polar orthorhombic hafnia-structured HfO2(210) covered by Co(0001) by ML-r2SCAN+rVV10 with HSE06 band edges => n-type Schottky barrier height 2.66 eV
CaO(110) covered by TiN(001) by ML-r2SCAN+rVV10 with HSE06 band edges => n-type Schottky barrier height 1.40 eV
Sb(0001) on Zr-ended CaZrO3(010) (orthorhombic perovskite structure) by ML-r2SCAN+rVV10 with HSE06 band edges => n-type Schottky barrier height 3.02 eV
CaZrO3(001) covered by Fe(110) by ML-r2SCAN+rVV10 with HSE06 band edges => n-type Schottky barrier height 1.44 eV
MgTiO3(0001) covered by Ag(001) by ML-r2SCAN+rVV10 with HSE06 band edges => n-type Schottky barrier height 2.10 eV
BaO(001) covered by Ni(001) by ML-r2SCAN+rVV10 with HSE06 band edges => n-type Schottky barrier height 1.14 eV
Sr-terminated SrZrO3(101) covered by Ga(010) by ML-r2SCAN+rVV10 with HSE06 band edges => n-type Schottky barrier height 1.42 eV
YAlO3(100) covered by Pb(111) by ML-r2SCAN+rVV10 with HSE06 band edges => n-type Schottky barrier height 3.14 eV